Values estimated by a neural network for possibly hypothetical materials:

Formula & Space group & Method & Estimated band gap E_g [eV] \\
\hline
ZnIn6Cu2S12 & I-42m & ML-r²SCAN & 0.00 \\
triclinic C13H9IN2Te2 & P-1, no. 2 & ML-r2SCAN+rVV10 & 1.44 \\